Surrogate-model predictions

[ML-HSE06] m-hafnia, Li_i–N_i pair: pairing energy (positive = bound) for Fermi level at the host's own trapped hole's level = -0.15 eV
[estimated HSE06] zinc(II) selenide [F-43m, no. 216], migration of the C_Se–V_Se pair, zinc-blende, q = -2: migration barrier = 2.47 eV
[ML-HSE06] 4H-SiC [P63mc], vacancy of C next to interstitial Cl: pairing energy (positive = bound) for V_C^0 + Cl_i^- → (V_C-Cl_i)^- = 3.37 eV
[ML-estimated HSE06] m-zirconium dioxide, Si_Zr–W_Zr pair: pairing energy (positive = bound) for Fermi level at the host's own trapped hole's level = 0.26 eV
[ML-predicted r2SCAN] Al2O3 [R-3c], As migration by the vacancy mechanism, corundum, on O's site, paired with a vacancy of O, charge -1: migration barrier = 4.71 eV
[ML-estimated HSE06] beta-Ga2O3 [C2/m], Be on Ga's site next to Si on O's site: pairing energy (positive = bound) for n-type limit, EF = Ec = -0.76 eV
[ML-estimated r2SCAN] GaN [P63mc], Fe migration by the interstitial mechanism, wurtzite, charge +3: migration barrier = 1.51 eV
[ML-HSE06] zinc-blende cadmium telluride [F-43m, no. 216], F_Te–C_i pair: pairing energy (positive = bound) for neutral pair from neutral constituents = 0.99 eV
[surrogate HSE06] rhombohedral LaAlO3 [R-3c], P on La's site next to Si on Al's site (remark: shallow levels aren't counted): (−/+) defect level above the top of the valence band = 4.02 eV
[ML-estimated HSE06] BN [F-43m], Nb on B's site next to O on N's site: pairing energy (positive = bound) for Nb_B^+ + O_N^+ → (Nb_B-O_N)^2+ = -0.11 eV
[ML-predicted HSE06] HfSiO4 [I41/amd], Cu on Hf's site next to interstitial Co (remark: shallow levels aren't counted): (4−/3−) defect level below the bottom of the conduction band = 0.24 eV
[surrogate HSE06] zinc-blende SiGe [F-43m, no. 216], Sc on the Si site neighboring vanadium on the Si site, ordered alloy structure: pairing energy (positive = bound) for Sc_Si^- + vanadium_Si^- → (Sc_Si-vanadium_Si)^2- = -0.24 eV
[surrogate HSE06] zircon (ZrSiO4), As_O–Cu_Si pair (remark: shallow levels aren't counted): (4+/5+) defect level above the top of the valence band = 0.23 eV
[estimated HSE06] diamond cubic silicon [Fd-3m, no. 227], Pd_Si–Fe_i pair: pairing energy (positive = bound) for neutral pair from neutral constituents = 0.98 eV
[ML-estimated HSE06] MgO [Fm-3m], Ga on Mg's site next to interstitial Mn (remark: shallow levels aren't counted): (4+/5+) defect level above the top of the valence band = 0.53 eV
[ML-HSE06] zinc-blende gallium(III) arsenide [F-43m, no. 216], Ga_As–K_Ga pair (remark: shallow levels aren't counted): (−/0) defect level above the top of the valence band = 0.61 eV